# Machine-learning estimates for possibly hypothetical materials

ML-DD-RSH-CAM run on Bi2Ge2O7 [No. 12], native O interstitial (O_i) (remark: further charges may be stable) finished: transition level above valence band (+1/0) = 0.98 eV
ML-r²SCAN+rVV10 with HSE06 band edges run on Rh (001) on an YTaO4 (010) (M′-fergusonite type) substrate finished: electron barrier = 1.57 eV
ML-r²SCAN with HSE06 band edges run on Al6C3N2 [No. 166], Ge at the N position (Ge_N) (remark: further charges may be stable) finished: transition level above valence band (0/-1) = 0.26 eV
ML-DD-RSH-CAM run on FrBH4 [No. 137], Be at the B position (Be_B) (remark: further charges may be stable) finished: transition level above valence band (0/-1) = 4.53 eV
ML-r²SCAN+rVV10 run on NiHg3Bi4S10 [No. 10], (20-1) slab finished: surface energy = 0.50 J/m2
ML-r²SCAN with HSE06 band edges run on Cd2GeP4 [No. 62], C at the P position (C_P), in the growth that favours it most (remark: further charges may be stable) finished: formation energy with Fermi level in mid gap = 2.15 eV
ML-r²SCAN run on Na4ClF3 [No. 225], (100) slab, from the bulk band edges finished: ionization energy = 6.82 eV
ML-rev-vdW-DF2 run on HfZn3 [No. 139] finished: predicted band gap = 0.00 eV
ML-r²SCAN+rVV10 run on 1L-Sb2Te3 contacted by Ti3C2Cl2 finished: unrelaxed work of separation = 0.22 J/m²
ML-r²SCAN run on SrAl5B2HO12 [P-6] finished: mean electron effective mass = 0.54 m_e
ML-r²SCAN+rVV10 with HSE06 band edges run on Ba3MgNb2O9 (11-20) (P-3m1)/SrMnO3 (111) (Pm-3m) heterointerface finished: valence offset (film less substrate) = -0.65 eV
ML-r²SCAN run on EuFeTeO6 [No. 156] finished: plasma frequency = 0.48 eV
ML-r²SCAN run on Ti2CaAl [No. 123], (110) slab finished: surface energy = 1.06 J/m2
ML-LDA run on Mg2Co9Ag10Ge3 [Pmma] finished: predicted band gap = 0.00 eV
ML-r²SCAN+U run on Sr5Cr3O12Cl [No. 173], at 300 K finished: isotopically pure lattice thermal conductivity = 1.00 W/(m K)
ML-r²SCAN run on Ba2PtAmO6 [No. 12] finished: predicted band gap = 0.30 eV
ML-HSE06 run on RbKFe2Br8 [No. 2] finished: electronic permittivity = 3.12
an ML model of the study of adsorption in HSE06+D4 (starting from r²SCAN's structures) run on Pm3Pd5 [No. 189], (11-21) slab finished: adsorption energy of CO by HSE06+D4 = -1.72 eV
ML-r²SCAN+rVV10 run on AgZn2GaSe4 [No. 121], (103) slab finished: surface energy = 0.59 J/m2
ML-r²SCAN+rVV10 run on InOF (011) (Fddd) on a ZnTe (110) (F-43m) substrate (remark: this method failed a lab check) finished: work of separation = 0.57 J/m²
ML-r²SCAN+U run on ZnTa2O6 [P321], (0001) surface, from the bulk band edges finished: ionization energy = 7.46 eV
ML-r²SCAN run on Sn in Cu at 450 K finished: free energy of segregation to grain boundaries = -0.63 eV
ML-r²SCAN run on Y5Zn4Ga [No. 123], (110) slab finished: work function = 3.58 eV
ML-HSE06 run on UICl3 [No. 12] finished: predicted band gap = 2.52 eV
ML-r²SCAN with HSE06's shift run on a-TiO2-ZrO2 (molar ratio 89:11) (remark: a learned potential made the glass; this method failed a lab check) finished: predicted Tauc gap = 4.02 eV
an ML model of a learned potential run on a-Ge63S21Se16 finished: density = 4.29 g/cm³
ML-r²SCAN+rVV10 run on a-Ta2O5–SiO2 (46 mol% Ta2O5, 54 mol% SiO2) (remark: a learned potential made the glass) finished: Young's modulus = 78 GPa
ML-r²SCAN run on amorphous SiO2/HfO2 with an oxide layer of 75% Ge and 25% Mo (remark: a learned potential made the glass; this method failed a lab check; the HfO2 is largely crystalline) finished: threshold shift = -0.145 V
ML-r²SCAN+rVV10 run on BaMoO4 [P-1] finished: mean lattice thermal conductivity with one isotope of each element at 300 K by the Boltzmann equation in r2SCAN = 1.09 W/(m K)
ML-r²SCAN with HSE06 band edges run on Cs4ThMo4O16 [No. 15], antisite Mo on the Th sublattice (Mo_Th), in the growth that favours it most (remark: further charges may be stable) finished: formation energy with Fermi level in mid gap = 1.27 eV
ML-PBEsol run on Sc7Zn4P2Au [No. 62] finished: predicted band gap = 0.00 eV
ML-r²SCAN+rVV10 with HSE06 band edges run on HgF2 (111) (Fm-3m) with a SrTl (111) (Pm-3m) overlayer (remark: this method failed a lab check) finished: electron barrier = -0.30 eV